Estimates, from a fitted model

For each compound: ML-estimated volume per atom [Å³/atom]; ML-estimated coefficient of thermal expansion [10⁻⁶/K]; ML-estimated highest phonon frequency [cm⁻¹]
K4Cu3.92Ni0.08Cl10O | 24.1 27.6 495
NdH₁₈S₉I₃ | 17.90 26.3 2584
Sc$_{2}$N$_{2}$GeO$_{10}$ | 12.73 12.9 1348
Sr3MgNiO6 (C2/c) | 12.97 12.3 614
NdCoCd$_{5}$ | 21.2 17.6 193
Pb$_{4}$P$_{6}$O$_{19}$ | 13.53 13.7 1198
Rb2Mn2C3Br2O7 | 18.27 18.7 1495
BaCaSiHO$_{5}$ | 12.88 12.1 1919
AlCo$_{11}$N$_{9}$ | 9.60 10.1 669
Fe$_{4}$GeO$_{8}$ | 11.00 8.3 797
CuH$_{2}$Ba$_{2}$Br$_{3}$O$_{2}$ | 21.3 21.3 2025
Pb$_{2}$FeRuO$_{6}$ | 12.55 9.0 678
GaBiSeBr4 | 32.0 20.9 263
KSnPO$_{4}$ | 16.04 19.7 1049
K$_{3}$Re$_{3}$I$_{4}$O$_{4}$ | 26.8 24.4 724
CsGeSbO$_{5}$ | 15.97 8.9 930